ML-r²SCAN+rVV10 gives (ZnO)0.77(SnO2)0.17(HfO2)0.06 glass (remark: a learned potential made the glass) a formation energy of -1.77 eV/atom.